Read every value below as a machine-learned estimate of what the stated method would give, not as a calculation or measurement. Some random noise has been added.

The pairing energy (positive means attraction) for neutral pair from neutral constituents for a pair made of iron at an interstitial site and a scandium dopant on a lanthanum site (Feᵢ–Sc_La) in hexagonal La₂O₃ (P-3m1, No. 164), according to surrogate HSE06, is 1.6 eV.
The short answer is that the surrogate HSE06 binding energy (positive if they attract) (between neutral defects) for the Niᵢ–Va_In complex in CuAu-type As₂GaIn (ordered alloy) is 3.0 eV.
For the pair binding energy of one Cr atom adsorbed on the sheet adjacent to the C_S substitutional defect in 1L WS2 (remark: all defects neutral), surrogate HSE06 yields 3.7 eV.
With the surrogate HSE06 functional, the complex binding energy (neutral defects, isolated defects minus complex) for Se on O's site next to interstitial Ti in anatase TiO2 (I41/amd) works out to 0.3 eV.
For the binding energy E_b (energy released on pairing) for neutral defects for La replacing Al next to an Al vacancy defect (LaAl–VAl) in wurtzite AlN, the surrogate HSE06 value is about 1.23 eV.
Note that the surrogate HSE06 binding energy (drop in energy from two distant neutral defects to one neutral pair) for 1L MoTe2 containing O occupying one Mo site and the Ca-on-Te substitution as nearest neighbours is 2.16 eV.
